ML estimates for materials that may not exist (not first-principles results)

ML-DFT-r2SCAN run on MoO (I4132), paired O-on-Mo and Mo-on-O antisites, charge: 0 finished: antisite pair formation energy (nearby sites) = 7.26 eV
ML-r2SCAN with HSE06 band edges run on SnGaRaH (P3m1), hydrogen vacancy (V_H) (remark: further charges may be stable) finished: (1+/0) level relative to the valence band maximum = 0.47 eV
ML-r2SCAN+rVV10 run on Nb3Sn (100) deposited on ScPO4 (110) (remark: this method failed a lab check) finished: ideal work of separation = 1.22 J/m²
ML-DFT-r2SCAN run on ZrSiSe (P4/nmm), paired Zr-on-Si and Si-on-Zr antisites, charge: 0 finished: antisite pair formation energy (nearby sites) = 4.64 eV
ML-r2SCAN+rVV10 run on a-Sn0.89In0.06Si0.05O1.97 (remark: a learned potential made the glass) finished: energy of formation = -1.79 eV/atom
ML-DFT-HSE06 run on CrYO4F (C2/m), (20-1) surface plane, from the bulk band edges finished: ionization potential (IP) = 9.81 eV
ML-DFT-r2SCAN run on CsLuSi4Te10 (I-4), at 300 K finished: phonon thermal conductivity of the isotopically pure crystal = 0.240 W/(m K)
ML-DD-RSH-CAM run on TlYS2 (R-3m), Tl on Y's site (remark: further charges may be stable) finished: (0/1-) level relative to the valence band maximum = 0.26 eV
ML-r2SCAN+rVV10 run on Pu2SbCl2 (R-3m) finished: modulus of rigidity = 14.4 GPa
ML-r2SCAN+rVV10 run on a-AlZrOxNy (Al:Zr = 91:9, O:N = 70:30) (remark: a learned potential made the glass) finished: energy of formation = -2.64 eV/atom
ML-DFT-r2SCAN run on Zr3O3N2 (Cmcm), neutral nitrogen vacancy (V_N), N-rich finished: defect formation enthalpy ΔHf = 4.60 eV
ML-DFT-r2SCAN run on Nb3Hf2LaCa2O12 (Cc), at 300 K finished: phonon thermal conductivity of the isotopically pure crystal = 3.9 W/(m K)